At the ML-r2SCAN+rVV10 level, the Li-terminated LiAlO2 (101)–Pb (001) interface (remark: this method failed a lab check) shows a work of separation of 0.34 J/m².
At the ML-r2SCAN+rVV10 level, an orthorhombic LaYO3 (001)/cubic Ge (110) stack, coincidence cell 2 (remark: this method failed a lab check) shows a work of separation of 1.57 J/m².
According to an ML model of a learned potential, amorphous Ge64Si26S10 has a density of 4.27 g/cm³.
At the ML-RPBE level, Hf3O5 (11-24) (P63/mmc, hexagonal) shows an adsorption energy of H by RPBE of -0.87 eV.
At the ML-r2SCAN+U and HSE06 level, aluminum niobate (C2/m, monoclinic) shows an electronic permittivity of 3.73.
At the ML model of a dielectric-dependent hybrid with spin–orbit coupling level, the SrSnO3/CaSnO3 heterojunction (substrate: PbSn0.75Ti0.25O3(001)) (remark: this method failed a lab check) shows an electron barrier from the first layer into the second of 0.19 eV.
At the ML-r2SCAN level, the dilute limit of Ge doping in silicon (Im-3m, cubic) shows a heat of solution from its element of 0.43 eV.
At the ML-r2SCAN level, the (0001) surface of MnCo3 (P-3m1) shows a work function of 4.64 eV.
At the ML-r2SCAN+rVV10 level, C6H8Cl2CuN4 (P-1, triclinic) shows a hole mass of 14.1 m_e.
According to ML-r2SCANh, TlAgZn2S4 (I-42m) has a formation energy of -0.62 eV per atom.
According to ML-r2SCAN, Li in hcp Co at 600 K has a free energy of segregation to grain boundaries of -0.20 eV.
At the ML-r2SCAN+U+rVV10 level, Na2CaCdCl6 (R3, rhombohedral) shows an electron effective mass of 0.52 electron masses.
According to ML-LDA, Nb3BeN (001) (Cmcm, orthorhombic) has a surface energy of 2.99 J/m².
At the ML-r2SCAN level, Y4Mn5Cu5Pd10 (I4/mmm) shows a plasma frequency of 2.95 eV.
At the ML model of a dielectric-dependent hybrid with spin–orbit coupling level, the β-Ga2O3/β-(Al0.625Ga0.375)2O3 heterojunction (substrate: β-AlGaO3(001)) (remark: this method failed a lab check) shows an electron barrier from the first layer into the second of 1.21 eV.
According to ML-r2SCAN+rVV10, CoPtO4 (C2/m, monoclinic) has an estimated band gap of 0.00 eV.
According to ML-r2SCAN+rVV10, Na3HfAl3Si3SnO16 (010) (Pca21, orthorhombic) has a surface energy of 1.25 J/m².
According to ML-r2SCAN, Cs2Rh3Se4 (021) (Fmmm, orthorhombic) (from the bulk band edges) has an ionization energy of 3.80 eV.
At the ML-r2SCAN level, a stack with Na oxide between amorphous SiO2 and amorphous HfO2 (remark: a learned potential made the glass; this method failed a lab check; the HfO2 is largely crystalline) shows a threshold shift of -1.634 V.
According to ML-r2SCAN+rVV10, Be(0001) on Sr-ended SrSnO3(010) (orthorhombic perovskite structure) (remark: this method failed a lab check) has a work of separation of 0.99 J/m².
According to ML-r2SCAN, ThMgPN (P4/nmm, tetragonal) has an estimated band gap of 1.33 eV.
According to ML-LDA, YZr2Rh2ZnIn3 (010) (Amm2, orthorhombic) has a work function of 4.18 eV.
According to ML-r2SCAN, amorphous B81Ta14Al5 oxide (remark: a learned potential made the glass) has a static dielectric constant of 5.26.
According to ML-r2SCAN and r2SCAN+rVV10, K2Sn2Se3 (I213, cubic) has a static dielectric constant of 10.7.